{"formula": "Ca₄As₂O(001)/SrN₆(011) stack", "xc": "ML-r2SCAN+rVV10", "interface dipole [eV]": -0.14}
{"formula": "InSb(110)/SrCN₂(112̄0) stack", "xc": "ML-r2SCAN+rVV10", "interface dipole [eV]": 1.64}
{"formula": "Ba₂ZnSb₂(110)/SrAl₄O₇(100) stack", "xc": "ML-r2SCAN+rVV10", "interface dipole [eV]": 0.35}
{"formula": "Mo₃B₂(201)/PbS(110) stack, coincidence cell 2", "xc": "ML-r2SCAN+rVV10", "interface dipole [eV]": 0.85}
{"formula": "monoclinic Al₂O₃(100)/Cu₃NbSe₄(100) stack", "xc": "ML-r2SCAN+rVV10", "interface dipole [eV]": -0.09}
{"formula": "SrPd₂(111)/CaMg₂N₂(0001) stack", "xc": "ML-r2SCAN+rVV10", "interface dipole [eV]": 0.39}
{"formula": "Pb(110)/RbCl(100) stack", "xc": "ML-r2SCAN+rVV10", "interface dipole [eV]": 0.80}
{"formula": "K₂PtCl₄(001)/NaHoS₂(0001) stack", "xc": "ML-r2SCAN+rVV10", "interface dipole [eV]": -0.11}
{"formula": "P-4m2 AlInAs2(100) [zincblende (110)] on P3121 GeO2(10-11)", "xc": "ML-r2SCAN+rVV10", "interface dipole [eV]": -1.29}
{"formula": "ZnTe(110)/Rb₂Te(111) stack, coincidence cell 2", "xc": "ML-r2SCAN+rVV10", "interface dipole [eV]": 0.88}
{"formula": "MgNb₂O₆(110)/MnS(100) stack", "xc": "ML-r2SCAN+rVV10", "interface dipole [eV]": -0.25}
{"formula": "ZrSe₂(0001)/CaPtO₃(010) stack", "xc": "ML-r2SCAN+rVV10", "interface dipole [eV]": 2.11}
{"formula": "TeO₂(110)/RbCl(100) stack, coincidence cell 2", "xc": "ML-r2SCAN+rVV10", "interface dipole [eV]": 0.26}
{"formula": "KTbS₂(101̄4)/SrGd₂O₄(100) stack, coincidence cell 3", "xc": "ML-r2SCAN+rVV10", "interface dipole [eV]": 1.34}
{"formula": "Ag₂SiS₃(001)/GaS(0001) stack", "xc": "ML-r2SCAN+rVV10", "interface dipole [eV]": 0.47}
{"formula": "Cu₃Al(001)/Ca₄As₂O(001) stack", "xc": "ML-r2SCAN+rVV10", "interface dipole [eV]": 2.02}
{"formula": "Ta(100)/Mg₂Sn(110) stack", "xc": "ML-r2SCAN+rVV10", "interface dipole [eV]": 0.03}
{"formula": "Ibam Ba2ZnSb2(011) on I-42d CuInSe2(110)", "xc": "ML-r2SCAN+rVV10", "interface dipole [eV]": -1.63}
{"formula": "CuAl₂(101)/cubic ZnS(110) stack", "xc": "ML-r2SCAN+rVV10", "interface dipole [eV]": 0.01}
{"formula": "GaP(100)/MgRh₂O₄(111) stack", "xc": "ML-r2SCAN+rVV10", "interface dipole [eV]": 1.96}
{"formula": "SrZn₂As₂(101̄1)/SmSI(0001) stack", "xc": "ML-r2SCAN+rVV10", "interface dipole [eV]": 0.15}
{"formula": "P3121 Te(10-10) on Pnma SnSe(100)", "xc": "ML-r2SCAN+rVV10", "interface dipole [eV]": 0.09}
{"formula": "Li₂S(110)/InPS₄(100) stack", "xc": "ML-r2SCAN+rVV10", "interface dipole [eV]": -0.41}
{"formula": "P6/mmm TaB2(10-12) on P21/m ZrSe3(001), fit 2", "xc": "ML-r2SCAN+rVV10", "interface dipole [eV]": -0.80}